Estimates, from a fitted model

# ML-estimated elastic constant C13 [GPa]; ML-estimated polycrystalline bulk modulus [GPa]; ML-estimated Debye characteristic temperature [kelvins]; ML-estimated thermal conductivity [W/(m K)]
HfSeO₄ (I4₁/amd): 55 90 324 3.5
La₄Se₇Zn: 42.6 61 237 1.0
Gd3InN4: 95 160 411 4.4
Al3BN4: 113 230 987 18
Mg₉Zn₃GeTe₁₂Se₂: 28.5 39 204 1.7
DyAs₀.₉₅P₀.₀₅O₄: 94 140 436 7.9
Al2InP3: 50.0 80 414 17
Be₃Ga₂Ge₆Te₁₈: 17.9 29 188 1.2
CsYb2H3C: 13.4 30 193 1.8
Co(CO)₂: 39.4 39 340 6.7